These calculated values have been blurred a little, so none is exact

| Crystal | Symmetry | System | Theory | Remark | Result |
|---|---|---|---|---|---|
| Si2N2O | Cmc21 | complex formed by F at the O position and an O monovacancy (F_O–V_O) | approximate HSE | - | binding energy (positive if they attract) (F_O(+1) + v_O(+2) → F_O–v_O(+3)) -1.4 eV |
| MgO | Fm-3m | Sc on Mg's site next to a vacancy of O | approximate HSE | - | binding energy (positive if they attract) (Sc_Mg(0) + v_O(0) → Sc_Mg–v_O(0)) 1.23 eV |
| cubic Y2O3 | - | complex formed by F at the O position and an Y monovacancy (F_O–V_Y) | approximate HSE | the host may rearrange around F_O–v_Y(+1) | transition level above valence band (+1/-2) 1.14 eV |
| beta-Ga2O3 | C2/m | complex formed by C at the O position and a Li interstitial defect (C_O–Li_i) | approximate HSE | - | binding energy (positive if they attract) (C_O(0) + Li_i(+1) → C_O–Li_i(+1)) 0.17 eV |
| rhombohedral AlLaO3 | R-3c | complex formed by Ca at the La position and a La monovacancy (Ca_La–V_La) | approximate HSE | the host may rearrange around Ca_La–v_La(0) | binding energy (positive if they attract) (Ca_La(0) + v_La(0) → Ca_La–v_La(0)) 1.12 eV |
| zircon-type ZrSiO4 | - | complex formed by N at the O position and N at the O position (N_O–N_O) | approximate HSE | - | binding energy (positive if they attract) (between neutral defects) 1.14 eV |
| ordered Hf0.5Zr0.5O2 | Pc | complex formed by Al at the Hf position and F at the O position (Al_Hf–F_O), an ordered alloy | approximate HSE | - | binding energy (positive if they attract) (Al_Hf(0) + F_O(+1) → Al_Hf–F_O(+1)) 0.32 eV |
| 4H-SiC | - | complex formed by antisite C on the Si sublattice and Cl at the C position (C_Si–Cl_C) | approximate HSE | C_Si–Cl_C(-1) can rearrange into a lower defect; C_Si–Cl_C can rearrange into a lower defect | binding energy (positive if they attract) (C_Si(0) + Cl_C(-1) → C_Si–Cl_C(-1)) 2.76 eV |
| monoclinic ZrO2 | - | complex formed by Mg at the Zr position and Y at the Zr position (Mg_Zr–Y_Zr) | approximate HSE | - | transition level above valence band (0/-1) 1.77 eV |
| wurtzite AlN | P63mc | C on N's site next to Sc on Al's site | approximate HSE | - | binding energy (positive if they attract) (C_N(+3) + Sc_Al(0) → C_N–Sc_Al(+3)) 0.83 eV |
| beta-Si3N4 | P63/m | complex formed by Hf at the Si position and antisite Si on the N sublattice (Hf_Si–Si_N) | approximate HSE | Hf_Si–Si_N(+4) may not be converged; Hf_Si–Si_N(+3) may not be converged | transition level above valence band (+4/+3) 0.41 eV |
| hexagonal La2O3 | P-3m1 | interstitial O next to interstitial O | approximate HSE | - | binding energy (positive if they attract) (between neutral defects) -1.03 eV |
| fcc Ni | - | B hopping between interstitial positions | approximate r²SCAN | - | migration barrier (in all three dimensions) 1.43 eV |
| ferroelectric orthorhombic HfO2 | - | complex formed by Al at the Hf position and an O monovacancy (Al_Hf–V_O) | approximate HSE | - | transition level below conduction band (0/-1) 2.24 eV |
| corundum Al2O3 | - | C hopping between interstitial positions, q=+4 | approximate HSE | r2SCAN's barrier changed by +0.65 eV from the smaller supercell to the larger, so it may not be converged in the cell's size | migration barrier (in all three dimensions) 3.77 eV |
| molybdenite (MoS2) | P63/mmc | complex formed by F at the S position and F at the S position (F_S–F_S) | approximate HSE | - | binding energy (positive if they attract) (F_S(0) + F_S(+1) → F_S–F_S(+1)) 0.01 eV |
| ZnGaInO4 | P2/m | complex formed by F at the O position and Si at the Ga position (F_O–Si_Ga), an ordered alloy | approximate HSE | - | binding energy (positive if they attract) (F_O(+1) + Si_Ga(+1) → F_O–Si_Ga(+2)) -0.31 eV |
| AlAs | F-43m | La migration by the interstitial mechanism, zinc-blende, charge +3 | approximate r²SCAN | In r2SCAN a form with the displaced host atom further from the guest, or the host further rearranged, lies up to 0.2 eV below the lowest compact form | migration barrier (in all three dimensions) 0.3 eV |
| zinc-blende ZnS | F-43m | Na on Zn's site next to a vacancy of Zn | approximate HSE | the host may rearrange around Na_Zn–v_Zn(0); Na_Zn–v_Zn can rearrange into a lower defect | binding energy (positive if they attract) (between neutral defects) 1.28 eV |
| zinc-blende GaAs | - | complex formed by Be at the Ga position and a Li interstitial defect (Be_Ga–Li_i) | approximate HSE | - | binding energy (positive if they attract) (between neutral defects) 1.82 eV |
| zinc-blende ZnTe | - | tellurium–zinc divacancy (V_Te–V_Zn) | approximate HSE | v_Te can rearrange into a lower defect | binding energy (positive if they attract) (v_Te(0) + v_Zn(-2) → v_Te–v_Zn(-2)) 1.25 eV |
| wurtzite GaN | P63mc | Ca on Ga's site next to Sn on Ga's site | approximate HSE | - | binding energy (positive if they attract) (between neutral defects) 3.11 eV |
| CaF2 | Fm-3m | complex formed by Na at the Ca position and Na at the Ca position (Na_Ca–Na_Ca) | approximate HSE | - | transition level above valence band (+1/0) 0.65 eV |
| alpha-quartz SiO2 | P3221 | complex formed by S at the O position and a F interstitial defect (S_O–F_i) | approximate HSE | F_i can rearrange into a lower defect | binding energy (positive if they attract) (S_O(0) + F_i(-1) → S_O–F_i(-1)) 0.16 eV |
| bixbyite In2O3 | Ia-3 | complex formed by Ga at the In position and an In monovacancy (Ga_In–V_In) | approximate HSE | Ga_In–v_In(+2) can rearrange into a lower defect; the host may rearrange around Ga_In–v_In(+2); the host may rearrange around Ga_In–v_In(+1) | transition level above valence band (+2/+1) 0.38 eV |
| zinc-blende GaSb | F-43m | complex formed by Si at the Sb position and Si at the Sb position (Si_Sb–Si_Sb) | approximate HSE | - | binding energy (positive if they attract) (Fermi level at the valence band's top) -0.34 eV |
| α-quartz GeO2 | P3121 | N on O's site next to a vacancy of O | approximate HSE | N_O–v_O(0) has rearranged away from the named sites; N_O–v_O(-1) has rearranged away from the named sites | transition level above valence band (0/-1) 3.95 eV |
| C54 TiSi2 | - | migration of the Ru_Ti–V_Ti pair | approximate r²SCAN | - | migration barrier (along [0 1 1]) 4.21 eV |
| wurtzite ZnO | - | complex formed by F at the O position and Sn at the Zn position (F_O–Sn_Zn) | approximate HSE | - | binding energy (positive if they attract) (F_O(+1) + Sn_Zn(+1) + e⁻ → F_O–Sn_Zn(+1)) 0.82 eV |
| 2H-WSe2 | - | complex formed by Cl at the Se position and Re at the W position (Cl_Se–Re_W) | approximate HSE | - | transition level above valence band (+2/+1) 0.5 eV |
| rutile TiO2 | P42/mnm | complex formed by Al at the Ti position and Mg at the Ti position (Al_Ti–Mg_Ti) | approximate HSE | sensitive to the host's soft mode; the host may rearrange around Al_Ti–Mg_Ti(+1) | binding energy (positive if they attract) (Al_Ti(+1) + Mg_Ti(0) → Al_Ti–Mg_Ti(+1)) 0.85 eV |
| tetragonal SnO | - | migration of the S_O–V_O pair, q=+2 | approximate HSE | - | migration barrier (within the (0 0 1) plane) 0.28 eV |